These calculated values have been blurred a little, so none is exact.

The segregation energy per defect that approximate LDA (VASP, on a learned potential's structure, mesh ang: 21) assigns to the Ir Σ17(223) GB with H_i (site 2) + C_i (site 3) + N_Ir (loose site) + P_Ir (tight site) is about -0.81 eV.
For the segregation energy per defect for the Ru (11-21) grain boundary with C at interstitial site 1, the approximate r2SCAN (Ansatz, on a learned potential's structure, mesh ang: 32) value is -0.8 eV.
With the approximate r2SCAN (VASP, on a learned potential's structure, cutoff ev: 450, mesh ang: 32, semicore: True) functional, the segregation energy per defect for the Ru (10-11) GB with interstitial N (site 3, 2× supercell) works out to about -0.88 eV.
The approximate LDA (VASP, on a learned potential's structure, mesh ang: 40) result for the segregation energy per defect of a Mo Σ3(112) grain boundary with a vacancy at the loose site (2-fold supercell) is -0.35 eV.
Note on a Σ5(310) grain boundary in Cu with C in hole 3: segregation energy per defect with approximate r2SCAN is -0.78 eV.
We consider a Σ11(113) grain boundary in Cu with C in hole 1, in a 4-fold cell, for which the approximate r2SCAN segregation energy per defect is -0.51 eV.
The table lists the approximate r2SCAN (Ansatz, relaxing) segregation energy per defect for a (10-11) ruthenium grain boundary with one atom removed from the small-volume site per 2-fold cell as about -0.39 eV.
Here the segregation energy per defect for the C-doped Ru (10-12) GB (model 2, dopants at interstitial site 3 and the open substitutional site) is given by approximate HSE06 (Ansatz, on a learned potential's structure, coarse mesh) as about 0.2 eV.
In approximate r2SCAN (Ansatz, on a learned potential's structure, mesh ang: 32), the segregation energy per defect associated with the Ru (10-12) grain boundary with O at interstitial site 3 is -0.77 eV.
For a system consisting of a Cu Σ3(112) grain boundary with a vacancy at the loose site (2-fold supercell), the approximate LDA (VASP, on a learned potential's structure) segregation energy per defect is about -0.37 eV.
Property: segregation energy per defect; system: a (10-11) grain boundary in Ru with C in hole 3, in a 2-fold cell; approximate r2SCAN (VASP, on a learned potential's structure, coarse mesh) value: about -0.29 eV.
Q: What is the approximate r2SCAN segregation energy per defect for a Σ5(310) molybdenum grain boundary with sulfur segregated to interstitial site 3 in a 2-fold supercell? A: about -3.0 eV.
In this work, the segregation energy per defect for a (10-13) grain boundary in Ru with S substituted at the small-volume site at the approximate LDA (Quantum ESPRESSO, on a learned potential's structure, mesh ang: 32) level is about -1.29 eV.
Applied to a Σ5(210) Mo GB with C_i at site 3, approximate r2SCAN (VASP, on a learned potential's structure, mesh ang: 32) gives the segregation energy per defect as about -2.4 eV.
Evaluating the segregation energy per defect for a Σ13(510) grain boundary in Cu with its roomy atom taken out and S for its tight atom with approximate r2SCAN (Ansatz, relaxing) gives about -0.6 eV.
What does approximate r2SCAN (Ansatz, on a learned potential's structure, mesh ang: 24) give for the segregation energy per defect of a Σ13(320) grain boundary in Ir with Cl for its roomy atom? -3.4 eV.
The predicted segregation energy per defect for the S-substituted (10-15) grain boundary of Ru (large-volume site), using approximate LDA (VASP, on a learned potential's structure, mesh ang: 32), is -1.3 eV.
Evaluating the segregation energy per defect for a Σ13(134) grain boundary in molybdenum with oxygen occupying interstice 3, the host atom at the expanded site replaced by oxygen and that at the compressed site removed with approximate r2SCAN gives about -1.83 eV.
